# Machine-learning estimates for materials that may not exist (not first-principles results)

Crystal, Symmetry, System, Theory, Result
Gd7Ta8BRuPt7Rh7, P3m1, -, ML-r²SCAN, estimated bandgap energy 0.0 eV
BaSrMnZn2As2O2, I4mm, (110) surface, ML-r²SCAN, surface formation energy 0.8 J/m²